# Values estimated by a neural network for known or invented materials (not simulated directly)

a-Ga0.19Sc0.14As0.67
functional: ML-r2SCAN with HSE06's shift
remark: a learned potential made the glass; this method failed a lab check
predicted Tauc gap: 1.47 eV

amorphous W0.59Cu0.25Fe0.16 alloy
functional: ML-DFT-r2SCAN
remark: a learned potential made the glass
per-atom formation energy: 0.42 eV/atom

KNb0.5Ta0.5O3–KNbO3 heterointerface, strained to KTaO3 (001)
functional: an ML model of a dielectric-dependent hybrid + SOC
remark: this method failed a lab check
Ev(KTa0.5Nb0.5O3) - Ev(KNbO3): -0.10 eV

NiS5Th2 in C2/c, No. 15
functional: ML-DFT-r2SCAN
remark: without LO-TO splitting
highest Γ-point phonon frequency: 355 1/cm